Estimated by a model fitted to DFT

crystal, space group, system, functional, result
4H-SiC, P63mc, B on Si's site next to Na on C's site, estimated hybrid DFT (HSE06), binding energy of the complex (> 0 is attractive) for (B(Si)-Na(C))^{2-} from B(Si)^{1-} + Na(C)^{1-} 1.05 eV
diamond cubic Si, Fd-3m, interstitial Cr next to interstitial N, ML-predicted hybrid DFT (HSE06), binding energy of the complex (> 0 is attractive) for (Cr(i)-N(i))^{1+} from Cr(i)^{1+} + N(i)^{0} 1.46 eV